ML-DFT-r2SCAN gives the (11-21) surface of CrPMn in P-62m a H2O adsorption energy (r2SCAN) of -0.86 eV.

an ML model of the study of adsorption in HSE06+D4 (starting from r2SCAN's structures) predicts that the (010) surface of AsYO2(O2) in Cm has a ΔE_ads(OH) at the HSE06-D4 level of 1.45 eV.

an ML model of the study of adsorption in HSE06 (starting from r2SCAN's structures) predicts that the (30-1) surface of LaO6Sc3 in P2_1/m, no. 11 has an energy of chlorine adsorption with the Heyd–Scuseria–Ernzerhof (HSE06) functional of 0.11 eV.

an ML model of the study of adsorption in HSE06+D4 (starting from r2SCAN's structures) gives the (112) surface of YPd5As in P4/mmm an energy change on hydrogen adsorption using the HSE06 hybrid functional with Grimme's D4 dispersion of -0.90 eV.

ML-RPBE gives the (112) surface of AlLiPt2 in I4/mmm, no. 139 a RPBE-calculated carbon adsorption energy ΔE_C* of 3.03 eV.

ML-DFT-r2SCAN predicts that the (110) surface of HgCd2Te3 in Cmc21 has a CH3 adsorption energy (r2SCAN) of 1.61 eV.

ML-RPBE gives the (001) surface of KCu9Al4 in I4/mcm a RPBE-calculated hydrogen adsorption energy ΔE_H* of -0.17 eV.

ML-DFT-r2SCAN predicts that the (100) surface of Co6Cu5In in P2/m, no. 10 has a H adsorption energy (r2SCAN) of -0.49 eV.

an ML model of the study of adsorption in HSE06 (starting from r2SCAN's structures) predicts that the (001) surface of Au9Cu2NdZn in C2/m, no. 12 has a CO adsorption energy (HSE06) of -0.53 eV.

ML-RPBE gives the (110) surface of NiRh in Pmna, no. 53 a RPBE-calculated hydrogen adsorption energy ΔE_H* of -0.42 eV.

an ML model of the study of adsorption in HSE06+D4 (starting from r2SCAN+rVV10's structures) predicts that the (110) surface of AlLa in Pm-3m, no. 221 has an energy change on sulfur adsorption using the HSE06 hybrid functional with Grimme's D4 dispersion of -3.12 eV.

ML-DFT-r2SCAN gives the (100) surface of BeGeMgN4Si in I-4, no. 82 a C adsorption energy (r2SCAN) of 2.25 eV.

ML-RPBE predicts that the (110) surface of AsHf3Se2 in Immm, no. 71 has a RPBE adsorption energy of OH of -1.46 eV.

ML-BEEF-vdW, on RPBE's structures predicts that the (110) surface of Bi13Co3 in Pm-3m, no. 221 has an energy of adsorption Ead of hydrogen at the BEEF-vdW level of 0.08 eV.

an ML model of the study of adsorption in HSE06 (starting from r2SCAN's structures) predicts that the (01-12) surface of AsSc3Se2 in R-3m, no. 166 has a CO adsorption energy (HSE06) of -0.95 eV.

ML-RPBE gives the (010) surface of Ge2ScZn2 in Cmcm, no. 63 a RPBE-calculated hydrogen adsorption energy ΔE_H* of 0.15 eV.

ML-RPBE gives the (016) surface of Ba2SrCaGa2 in Pmmm a RPBE-calculated hydrogen adsorption energy ΔE_H* of -0.52 eV.

an ML model of the study of adsorption in HSE06+D4 (starting from r2SCAN's structures) gives the (131) surface of CaY2Mg2 in Cmcm an energy change on sulfur adsorption using the HSE06 hybrid functional with Grimme's D4 dispersion of -3.83 eV.

ML-RPBE predicts that the (011) surface of Al3CO2 in P1 has a RPBE-calculated hydrogen adsorption energy ΔE_H* of -0.69 eV.

an ML model of the study of adsorption in HSE06 (starting from r2SCAN's structures) predicts that the (0001) surface of CdMnO6W in P312, no. 149 has a H2O adsorption energy (HSE06) of -0.85 eV.

an ML model of the study of adsorption in HSE06 (starting from r2SCAN's structures) gives the (001) surface of HfNbPd in P4/nmm, no. 129 an energy of nitrogen adsorption with the Heyd–Scuseria–Ernzerhof (HSE06) functional of -2.28 eV.

an ML model of the study of adsorption in HSE06+D4 (starting from r2SCAN's structures) gives the (001) surface of Al2TiZn in P4/mmm, no. 123 a ΔE_ads(OH) at the HSE06-D4 level of -1.58 eV.

ML-RPBE predicts that the (010) surface of ScTiGe3N5 in Pmn21 has a RPBE-calculated sulfur adsorption energy ΔE_S* of -0.05 eV.

ML-DFT-r2SCAN predicts that the (10-11) surface of Ni3As8 in R-3 has a F adsorption energy (r2SCAN) of -0.15 eV.